Predictions of a model fitted to DFT for materials that may not exist:

[ML-r2SCAN meta-GGA] Ca5Mg4Ga (space group P4/mmm, tetragonal), (1 1 0) face: surface energy = 0.66 J/m2
[ML-r2SCAN meta-GGA] Mn4FeCo3As8 (space group R-3, rhombohedral), (4-3-11) face: surface energy = 1.00 J/m2
[ML-r2SCAN+rVV10] BaAl2PoRu (space group P6_3/mmc, hexagonal), (11-28) face: surface energy = 0.76 J/m2
[ML-r2SCAN meta-GGA] CaRh2B2C (space group I4/mmm), (112) surface: surface energy = 1.51 J/m2
[ML-r2SCAN meta-GGA] PaWO3 (space group Pm-3m, cubic), (2 2 1) face: surface energy = 1.27 J/m2
[ML-r2SCAN+rVV10] Rb5WSbSe8 (space group Pnc2, orthorhombic), (1 1 0) face: surface energy = 0.26 J/m2
[ML-r2SCAN meta-GGA] TlRe2S3 (space group P-3m1, trigonal), (0001) face: surface energy = 0.14 J/m2
[ML-r2SCAN meta-GGA] V3Co3Pt2 (space group Pmmm, orthorhombic), (0 0 1) face: surface energy = 2.43 J/m2